Estimated by a model fitted to DFT

When a K(110)/MoN(10−10) (δ-MoN type) stack is calculated with surrogate r2SCAN+rVV10 (remark: this method has passed no lab check, and failed one on pairs that react), the ideal work of separation (W_sep) is 1.04 J m-2.

We ran surrogate r2SCAN+rVV10 on LaMg2(111) grown on Na2PtO2(011) (remark: this method failed a lab check: work of separation) and found that its separation work is 1.11 J m-2.

When P-6m2 TaN(10-11) on Cmc21 ZrGeTe4(010) is calculated with surrogate r2SCAN+rVV10 (remark: this method failed a lab check: work of separation), the separation work is 2.19 J m-2.

We ran surrogate r2SCAN+rVV10 on P4/mmm FePt(100) on P6/mmm YSi2(10-11) and found that its separation work is 3.64 J m-2.

When Cu3TaTe4(100) grown on KYS2(10-14) is calculated with surrogate r2SCAN+rVV10, the separation work is 0.69 J m-2.

When RbI(110) grown on monoclinic BiVO4(010) is calculated with surrogate r2SCAN+rVV10, the separation work is 0.35 J m-2.

We ran surrogate r2SCAN+rVV10 on a Pd(001)/Ta2B(101) (CuAl2 type) stack (remark: this method has passed no lab check, and failed one on pairs that react) and found that its ideal work of separation (W_sep) is 4.95 J m-2.

We ran surrogate r2SCAN+rVV10 on NdPt2(100) grown on cubic PbTiO3(100) (remark: this method failed a lab check: work of separation) and found that its separation work is 2.8 J m-2.